Machine-learning estimates, not calculations

surrogate r2SCAN+rVV10 gives GST124(0001) (R-3m) on top of zinc silicon nitride (010) (Pna2_1) an ideal work of separation of 0.45 J/m2.

surrogate r2SCAN+rVV10 predicts that La10Si8O3(10-10) (P6/mmm) on top of YIr2(111) (Fd-3m) has an ideal work of separation of 3.2 J/m2.

surrogate r2SCAN+rVV10 gives P-3m1 Ti2O(0001) on P-421c Pd4S(001) an ideal work of separation of 5.43 J/m2.

surrogate r2SCAN+rVV10 predicts that dihafnium sulfide (0001) (P6_3/mmc) on top of Pd2B(101) (Pnnm) has an ideal work of separation of 4.34 J/m2.

surrogate r2SCAN+rVV10 predicts that Mo2GaC(0001) (P6_3/mmc) on top of Zr2Se(010) (Pnnm) has an ideal work of separation of 3.68 J/m2.

surrogate r2SCAN+rVV10 predicts that HfRu(110) (Pm-3m) on top of Pd3Sn(110) (Pm-3m) has an ideal work of separation of 3.93 J/m2.

surrogate r2SCAN+rVV10 predicts that Pnma Nb2C(201) on Cmc21 WP2(021) has an ideal work of separation of 4.08 J/m2.

surrogate r2SCAN+rVV10 predicts that P63/mmc WB2(0001) on Pm-3m YZn(111) has an ideal work of separation of 3.7 J/m2.

surrogate r2SCAN+rVV10 gives gold(100) (Fm-3m) on top of HoTl(111) (Pm-3m) an ideal work of separation of 2.71 J/m2.

surrogate r2SCAN+rVV10 gives ZrRu(110) (Pm-3m) on top of tantalum disilicide (10-10) (P6_422) an ideal work of separation of 4.52 J/m2.

surrogate r2SCAN+rVV10 gives Pm-3m LaSn3(111) on Fd-3m Si(111) (remark: this method failed a lab check: work of separation) an ideal work of separation of 2.22 J/m2.

surrogate r2SCAN+rVV10 gives silver(100) (Fm-3m) on top of rubidium oxide (110) (Fm-3m) (remark: this method failed a lab check: work of separation) an ideal work of separation of 0.69 J/m2.

surrogate r2SCAN+rVV10 predicts that R-3c NdAlO3(0001) on P63/mmc LiO(0001) has an ideal work of separation of 1.37 J/m2.

surrogate r2SCAN+rVV10 gives iron palladium (001) (P4/mmm) on top of zirconia(001) (P4_2/nmc) (remark: this method failed a lab check: work of separation) an ideal work of separation of 2.17 J/m2.

surrogate r2SCAN+rVV10 predicts that copper(111) (Fm-3m) on top of thorium(100) (Fm-3m) has an ideal work of separation of 2.87 J/m2.

surrogate r2SCAN+rVV10 gives molybdenum dioxide (010) (P2_1/c) on top of palladium(111) (Fm-3m) an ideal work of separation of 1.72 J/m2.

surrogate r2SCAN+rVV10 gives Pa-3 PdAs2(110) on P21/m Ta2Se3(10-1) an ideal work of separation of 0.57 J/m2.

surrogate r2SCAN+rVV10 predicts that silver gallium sulfide (101) (I-42d) on top of Sb2AsS2(20-1) (C2/m) has an ideal work of separation of 0.44 J/m2.

surrogate r2SCAN+rVV10 gives tantalum carbide (100) (Fm-3m) on top of Ca3GeO(110) (Imma) (remark: this method failed a lab check: work of separation) an ideal work of separation of 1.38 J/m2.

surrogate r2SCAN+rVV10 gives CuMnAs(001) (P4/nmm) on top of PbTi3O7(001) (P2_1/m) (remark: this method failed a lab check: work of separation) an ideal work of separation of 1.23 J/m2.

surrogate r2SCAN+rVV10 gives P6222 NbGe2(0001) on Fm-3m MgS(100) (remark: this method failed a lab check: work of separation) an ideal work of separation of 0.74 J/m2.

surrogate r2SCAN+rVV10 predicts that Ta3Al2C(110) (P4_132) on top of Mo3Te4(01-12) (R-3) has an ideal work of separation of 1.98 J/m2.

surrogate r2SCAN+rVV10 gives Pm-3m ThTe(100) on Pnma Co2Si(001) an ideal work of separation of 4.29 J/m2.

surrogate r2SCAN+rVV10 gives YAg(110) (Pm-3m) on top of cadmium(10-11) (P6_3/mmc) an ideal work of separation of 2.03 J/m2.

surrogate r2SCAN+rVV10 gives Ag2SiS3(001) (P2_1/c) on top of yttrium platinum antimonide (100) (F-43m) an ideal work of separation of 1.29 J/m2.

surrogate r2SCAN+rVV10 gives titanium disilicide (010) (Fddd) on top of neodymium orthoborate (100) (Pnma) (remark: this method failed a lab check: work of separation) an ideal work of separation of 1.31 J/m2.

surrogate r2SCAN+rVV10 gives the scandium(0001)/lanthanum gallate (100) interface (remark: this method failed a lab check: a work of adhesion's change between two substrates) an ideal work of separation of 3.55 J/m2.

surrogate r2SCAN+rVV10 predicts that I4/mcm Co2B(101) on Fm-3m AgCl(100) (remark: this method failed a lab check: work of separation) has an ideal work of separation of 1.58 J/m2.

surrogate r2SCAN+rVV10 gives LaPd3(111) (Pm-3m) on top of Ta5Ge3(110) (I4/mcm) an ideal work of separation of 3.14 J/m2.

surrogate r2SCAN+rVV10 gives MgAl2Se4(0001) (R-3m) on top of AgScO2(01-12) (R-3m) an ideal work of separation of 0.37 J/m2.

surrogate r2SCAN+rVV10 gives ruthenium diantimonide (010) (Pnnm) on top of magnesium orthogermanate (111) (Fd-3m) an ideal work of separation of 1.76 J/m2.

surrogate r2SCAN+rVV10 gives C2/m Al2O3(100) on I4mm BaSrTi2O6(110) [perovskite (100)] an ideal work of separation of 1.93 J/m2.